Surrogate-model predictions

Crystal; Space group; Case; Functional; Remark; Result
InGaZnO₄; P2/m; pair made of a lithium-on-zinc substitution and a manganese-on-gallium substitution, alloy with ordered site occupancy; surrogate HSE06; shallow levels aren't counted; E(0/1−) - E_VBM 1.6 eV
wurtzite GaN; P63mc; interstitial Ga next to interstitial Ga; ML-predicted HSE06; shallow levels aren't counted; E(5+/4+) - E_VBM 0.84 eV
zinc-blende GaAs; F-43m; Ga on As's site next to Mo on Ga's site; ML-predicted HSE06; shallow levels aren't counted; E(1+/0) - E_VBM 0.2 eV
ordered Hf₀.₅Zr₀.₅O₂; Pc; pair made of a manganese-on-hafnium substitution and an yttrium-on-hafnium substitution, alloy with ordered site occupancy; surrogate HSE06; shallow levels aren't counted; E(1+/0) - E_VBM 0.77 eV
4H-SiC; -; pair made of a tellurium-on-silicon substitution and the carbon vacancy; estimated HSE06; shallow levels aren't counted; E(1+/0) - E_VBM 1.51 eV
HfO₂; Pca2₁; pair made of a scandium-on-hafnium substitution and a chromium interstitial defect; ML-predicted HSE06; shallow levels aren't counted; E(2+/1+) - E_VBM 2.38 eV
β-Ga2O3; C2/m; B on Ga's site next to Ge on Ga's site; surrogate HSE06; shallow levels aren't counted; E(2+/1+) - E_VBM 0.29 eV
monoclinic ZrO₂; -; pair made of a fluorine interstitial defect and the oxygen self-interstitial; ML-estimated HSE06; shallow levels aren't counted; E(1+/1−) - E_VBM 1.48 eV
α-Al₂O₃; R3̄c; pair made of a gallium-on-oxygen substitution and a tantalum-on-aluminum substitution; ML-predicted HSE06; shallow levels aren't counted; E(2+/1+) - E_VBM 2.77 eV
β-Si₃N₄; -; pair made of a carbon-on-nitrogen substitution and a sodium-on-silicon substitution; ML-HSE06; shallow levels aren't counted; E(2−/3−) - E_VBM 3.92 eV
hexagonal La2O3; P-3m1; Ca on La's site next to Ge on La's site; ML-predicted HSE06; shallow levels aren't counted; E(2+/1+) - E_VBM 0.59 eV
antiferrodistortive SrTiO₃; -; pair made of a germanium-on-strontium substitution and a germanium-on-titanium substitution; estimated HSE06; shallow levels aren't counted; E(2+/0) - E_VBM 2.32 eV
wurtzite AlN; P63mc; Mn on Al's site next to interstitial Fe; ML-estimated HSE06; shallow levels aren't counted; E(2+/1+) - E_VBM 1.07 eV
cubic diamond (C); -; pair made of beryllium at a substitutional site and a cobalt interstitial defect; ML-HSE06; shallow levels aren't counted; E(1+/0) - E_VBM 0.73 eV
HfSiO₄; I4₁/amd; pair made of an iron-on-hafnium substitution and an yttrium-on-hafnium substitution; estimated HSE06; shallow levels aren't counted; E(2−/3−) - E_VBM 4.65 eV
zinc-blende Si₀.₅Ge₀.₅; -; pair made of a boron-on-germanium substitution and a nitrogen interstitial defect, alloy with ordered site occupancy; surrogate HSE06; shallow levels aren't counted; E(0/1−) - E_VBM 0.65 eV